Values estimated by a neural network for known or invented materials.

Calculations on La6CoAl2 in P-62m with ML-r²SCAN yield a Drude plasma energy ħΩ_p of 2.28 eV. Calculations on Ca2Zr12Zn3Cu2Sn10 in P4/mbm with ML-r²SCAN yield a Drude plasma energy ħΩ_p of 2.05 eV. With ML-r²SCAN, we obtain for Ga₃Ge₄Ti₃ in Amm2, No. 38 a Drude plasma energy ħΩ_p of 3.11 eV. Calculations on Hf₂Rh₃Sm in P4/mmm, No. 123 with ML-r²SCAN yield a Drude plasma energy ħΩ_p of 4.79 eV. Calculations on BaLaGa2Si2 in P-3m1 with ML-r²SCAN yield a Drude plasma energy ħΩ_p of 3.55 eV. Calculations on GaLaNi₂Sb in P4/nmm, No. 129 with ML-r²SCAN yield a Drude plasma energy ħΩ_p of 4.05 eV. With ML-r²SCAN, we obtain for CuNbZn₂ in P4/mmm, No. 123 a Drude plasma energy ħΩ_p of 5.74 eV. With ML-r²SCAN, we obtain for Al₄CuZr₂ in Cmcm, No. 63 a Drude plasma energy ħΩ_p of 3.02 eV. With ML-r²SCAN, we obtain for La₂PbSiSn in Pm, No. 6 a Drude plasma energy ħΩ_p of 2.59 eV. With ML-r²SCAN, we obtain for CoGaMg₄ in Pmma, No. 51 a Drude plasma energy ħΩ_p of 3.45 eV. With ML-r²SCAN, we obtain for AgCa₂Ge₃ in P6/mmm, No. 191 a Drude plasma energy ħΩ_p of 2.79 eV. With ML-r2SCAN, from the Fermi surface, we obtain for InSi2Os4 in Pmm2 a mean plasma frequency of 3.49 eV.